Machine-learning estimates, not calculations

| formula | theory | remark | result |
|---|---|---|---|
| Fe (110)/wolframite-type InTaO4 (−111) | surrogate r2SCAN+rVV10 | this method failed a lab check: a work of adhesion's change between two substrates | ideal work of separation (W_sep) 1.72 J m-2 |
| Zr2Se (010) deposited on cubic ZrO2 (111) | surrogate r2SCAN+rVV10 | this method failed a lab check: work of separation | separation work 2.16 J m-2 |
| cubic La (111) deposited on TiSi2 (010) [Fddd] | surrogate r2SCAN+rVV10 | - | separation work 2.69 J m-2 |
| TaNi3 (001) deposited on Cr2AlC (0001) | surrogate r2SCAN+rVV10 | - | separation work 5.31 J m-2 |
| P-3m1 Ni2In3(10-10) on Fm-3m ThO2(110) | surrogate r2SCAN+rVV10 | this method failed a lab check: work of separation | separation work 0.93 J m-2 |
| Cr2AlC (0001) deposited on Ti3Al (0001) | surrogate r2SCAN+rVV10 | - | separation work 5.51 J m-2 |
| TiC (100) deposited on In4Te3 (010) | surrogate r2SCAN+rVV10 | this method failed a lab check: work of separation | separation work 0.5 J m-2 |
| Sr2Nb2O7 (010) deposited on GaP (100) | surrogate r2SCAN+rVV10 | - | separation work 0.61 J m-2 |
| Sb (0001) deposited on cubic HfO2 (110) | surrogate r2SCAN+rVV10 | this method failed a lab check: work of separation | separation work 0.48 J m-2 |
| NdPt2 (110) deposited on Bi2SiO5 (110) | surrogate r2SCAN+rVV10 | this method failed a lab check: work of separation | separation work 2.52 J m-2 |
| CuAl (001) deposited on Cu3Au (100) | surrogate r2SCAN+rVV10 | - | separation work 3.1 J m-2 |
| Ta2O5 (100) deposited on Sr3V2O8 (0001) | surrogate r2SCAN+rVV10 | - | separation work 0.92 J m-2 |
| Ag (111) deposited on cubic CdSe (111)A | surrogate r2SCAN+rVV10 | this method failed a lab check: work of separation | separation work 0.85 J m-2 |
| Pb (001)/Co2Si-type Ni2Si (101) | surrogate r2SCAN+rVV10 | this method has passed no lab check, and failed one on pairs that react | ideal work of separation (W_sep) 1.75 J m-2 |
| NdZn (111) deposited on VH2 (111) | surrogate r2SCAN+rVV10 | - | separation work 2.32 J m-2 |
| Fd-3m ZrW2(100) on Fd-3m LaRh2(100) | surrogate r2SCAN+rVV10 | - | separation work 5.34 J m-2 |